Estimates for ideal, clean interfaces

Within ML-r2SCAN+rVV10, NbN (10-11) [P-6m2] grown on AgBr (110) [Fm-3m] (remark: this method failed a lab check: work of separation) is found to have a work of separation W_sep of 2.28 J m-2.

Within ML-r2SCAN+rVV10, InTaO4 (010) [P2/c] grown on BaTe3 (001) [P-421m] is found to have a work of separation W_sep of 0.39 J m-2.

F-43m GaAs(100) on Fm-3m Rb2O(111) was studied in ML-r2SCAN+rVV10, where its work of separation W_sep equals 0.51 J m-2.

SrZnO2 (001) [Pnma] grown on CeO2 (111) [Fm-3m] was studied in ML-r2SCAN+rVV10, where its work of separation W_sep equals 1.65 J m-2.

ThOS (001) [P4/nmm] grown on Sr3Sn2O7 (100) [Cmcm] was studied in ML-r2SCAN+rVV10, where its work of separation W_sep equals 0.77 J m-2.

Within ML-r2SCAN+rVV10, YNi2 (111) [Fd-3m] grown on Ta5N6 (0001) [P63/mcm] is found to have a work of separation W_sep of 4.62 J m-2.

Cmcm CaAg(010) on Fm-3m Li3Sb(110) was studied in ML-r2SCAN+rVV10 (remark: this method failed a lab check: work of separation), where its work of separation W_sep equals 0.96 J m-2.

Within ML-r2SCAN+rVV10, P6/mmm YB2(10-11) on F-43m ZnTe(110) (remark: this method failed a lab check: work of separation) is found to have a work of separation W_sep of 1.29 J m-2.

Within ML-r2SCAN+rVV10, Fm-3m HoTe(100) on Imma BaAg2(112) is found to have a work of separation W_sep of 1.1 J m-2.

Within ML-r2SCAN+rVV10, HoTl (110) [Pm-3m] grown on ZnTe (110) [F-43m] (remark: this method failed a lab check: work of separation) is found to have a work of separation W_sep of 1.12 J m-2.

Cmcm ZrSi(001) on P63/mmc Pt2B(0001) was studied in ML-r2SCAN+rVV10, where its work of separation W_sep equals 3.75 J m-2.

Zr3Si (100) [P42/n] grown on BaSrTi2O6 (110) [I4mm] [perovskite (100)] was studied in ML-r2SCAN+rVV10 (remark: this method failed a lab check: work of separation), where its work of separation W_sep equals 2.93 J m-2.

HfSi (210) [Pnma] grown on IrF3 (01-12) [R-3c] was studied in ML-r2SCAN+rVV10 (remark: this method failed a lab check: work of separation), where its work of separation W_sep equals 2.57 J m-2.

Within ML-r2SCAN+rVV10, Co2FeSi (110) [Fm-3m] grown on NaCl (110) [Fm-3m] (remark: this method failed a lab check: work of separation) is found to have a work of separation W_sep of 0.8 J m-2.

RbIO3 (11-20) [R3m] grown on HgCdTe2 (112) [P-4m2] [zincblende (110)] was studied in ML-r2SCAN+rVV10, where its work of separation W_sep equals 0.44 J m-2.

ThN (100) [Fm-3m] grown on InF3 (10-14) [R-3c] was studied in ML-r2SCAN+rVV10 (remark: this method failed a lab check: work of separation), where its work of separation W_sep equals 4.02 J m-2.

Pd (111)/InTaO4 (−111) was studied in ML-r2SCAN+rVV10 (remark: this method failed a lab check: a work of adhesion's change between two substrates), where its work of separation W_sep equals 1.26 J m-2.

Within ML-r2SCAN+rVV10, ScSe (100) [Fm-3m] grown on NiSb (10-11) [P63/mmc] is found to have a work of separation W_sep of 1.8 J m-2.

Within ML-r2SCAN+rVV10, In6S7 (101) [P21/m] grown on BaTiO3 (100) [P4mm] is found to have a work of separation W_sep of 0.66 J m-2.

Rb2Se (110) [Fm-3m] grown on La2O3 (110) [Ia-3] was studied in ML-r2SCAN+rVV10, where its work of separation W_sep equals 0.76 J m-2.

Within ML-r2SCAN+rVV10, TiN (100) [Fm-3m] grown on PaAs (100) [Fm-3m] is found to have a work of separation W_sep of 1.45 J m-2.

ZrPtGe (001) [Pnma] grown on Bi2Te3 (0001) [R-3m] was studied in ML-r2SCAN+rVV10 (remark: this method failed a lab check: work of separation), where its work of separation W_sep equals 1.09 J m-2.

YB2 (10-10) [P6/mmm] grown on HfC (100) [Fm-3m] was studied in ML-r2SCAN+rVV10, where its work of separation W_sep equals 5 J m-2.

Pm-3m LuPd(100) on I41/a CaWO4(001) was studied in ML-r2SCAN+rVV10 (remark: this method failed a lab check: work of separation), where its work of separation W_sep equals 1.66 J m-2.

Within ML-r2SCAN+rVV10, Ti5Se4 (110) [I4/m] grown on BeS (110) [F-43m] (remark: this method failed a lab check: work of separation) is found to have a work of separation W_sep of 0.54 J m-2.

TiAl3 (112) [I4/mmm] grown on Pd (110) [Fm-3m] was studied in ML-r2SCAN+rVV10, where its work of separation W_sep equals 4.33 J m-2.

Within ML-r2SCAN+rVV10, F-43m LiAlGe(110) on R-3m NaRhO2(10-14) is found to have a work of separation W_sep of 2.05 J m-2.

Within ML-r2SCAN+rVV10, MgPd (110) [Pm-3m] grown on Gd2BiO2 (103) [I4/mmm] is found to have a work of separation W_sep of 1.35 J m-2.

Within ML-r2SCAN+rVV10, Be (0001)/LaInO3 (001) (remark: this method failed a lab check: a work of adhesion's change between two substrates) is found to have a work of separation W_sep of 1.75 J m-2.

Pm-3n Nb3Pt(111) on I41/amd CaCrO4(100) was studied in ML-r2SCAN+rVV10 (remark: this method failed a lab check: work of separation), where its work of separation W_sep equals 3.2 J m-2.

Within ML-r2SCAN+rVV10, Mo (110)/CaSnO3 (001) (remark: this method failed a lab check: a work of adhesion's change between two substrates) is found to have a work of separation W_sep of 3.47 J m-2.

Pb(001) on TiSi(210) (FeB structure) was studied in ML-r2SCAN+rVV10 (remark: this method has passed no lab check, and failed one on pairs that react), where its work of separation W_sep equals 1.13 J m-2.